Q: What does ML-r²SCAN+rVV10 give for the (110) surface of Ba₂MgPd₂Al in Ibam?
A: The electron work function is 2.31 eV.

Q: What does ML-r2SCAN give for the (001) surface of YAuIn₂ in I4/mmm?
A: The electron work function is 4.20 eV.

Task: estimate the ML-r2SCAN result for the (10-11) surface of Ti6CuN in R-3.
Answer: electron work function 3.63 eV

Q: What does ML-r2SCAN give for the (001) surface of Sc₂RhSb in Cmcm?
A: The electron work function is 3.77 eV.

Q: What does ML-r²SCAN+rVV10 give for the (100) surface of Mo3Ga in Pm-3n?
A: The electron work function is 4.39 eV.

Q: What does ML-r2SCAN give for the (101) surface of ordered CuSe₀.₂₅S₀.₇₅ in Cmcm?
A: The electron work function is 5.50 eV.

Q: What does ML-RPBE give for the (112) surface of CrAu3 in I4/mmm?
A: The electron work function is 4.63 eV.

Q: What does ML-r2SCAN give for the (100) surface of Mn₂Ni₂₁Al₆ in Fm3̄m?
A: The electron work function is 4.48 eV.

Q: What does ML-r2SCAN give for the (201) surface of Co₅Zn₂GaB₂ in P4/mbm?
A: The electron work function is 4.67 eV.

Q: What does ML-r2SCAN give for the (001) surface of Sr₆ScAg₆Pd₂ in Pmm2?
A: The electron work function is 2.49 eV.

Q: What does ML-r2SCAN give for the (102) surface of YNi2RuB in P4/mmm?
A: The electron work function is 3.95 eV.

Task: estimate the ML-r2SCAN result for the (001) surface of Cu₇AgP₈Au₈ in P4₂/mmc.
Answer: electron work function 4.83 eV

Task: estimate the ML-r2SCAN result for the (201) surface of HoCoSn in Pnma.
Answer: electron work function 3.77 eV

Q: What does ML-r2SCAN give for the (112) surface of TiMoN₂ in Pnma?
A: The electron work function is 4.11 eV.

Q: What does ML-r2SCAN give for the (112̄0) surface of NiMo₆S₈ in R3̄?
A: The electron work function is 5.43 eV.

Task: estimate the ML-r2SCAN result for the (105) surface of CaFeAl₂ in Immm.
Answer: electron work function 3.48 eV